{"compound": "Ac₄SiN₃", "space_group": "P6₃/mmc", "method": "ML-r2SCAN meta-GGA", "reflectance (550 nm) [%]": 27.9}